Machine-learning estimates for possibly hypothetical materials (not calculations).

With ML-r²SCAN+rVV10 with HSE06 band edges, we obtain for the Bi(0001)/monolayer MoTe2 contact (remark: this method failed a lab check) an electron barrier of 0.30 eV.
With ML-r²SCAN+rVV10 with HSE06 band edges, we obtain for the NiSi2(110)/monolayer Bi2Se3 contact (remark: this method failed a lab check) an electron barrier of -0.69 eV.
Calculations on the TiS2/monolayer BiOBr contact with ML-r²SCAN+rVV10 with HSE06 band edges (remark: this method failed a lab check) yield an electron barrier of 1.07 eV.
Calculations on the TiS2/monolayer MoSSe (S side down) contact with ML-r²SCAN+rVV10 with HSE06 band edges (remark: this method failed a lab check) yield an electron barrier of 1.40 eV.
Calculations on the ZrSiTe/monolayer ZrS3 contact with ML-r²SCAN+rVV10 with HSE06 band edges (remark: this method failed a lab check) yield an electron barrier of 0.29 eV.
Calculations on the Cu3Au(111)/monolayer MoS2 contact with ML-r²SCAN+rVV10 with HSE06 band edges (remark: this method failed a lab check) yield an electron barrier of 0.50 eV.
Calculations on the Ta(110)/monolayer h-BN contact with ML-r²SCAN+rVV10 with HSE06 band edges (remark: this method failed a lab check) yield an electron barrier of 3.16 eV.
With ML-r²SCAN+rVV10 with HSE06 band edges, we obtain for the TaN(100)/monolayer MoS2 contact (remark: this method failed a lab check) an electron barrier of 0.38 eV.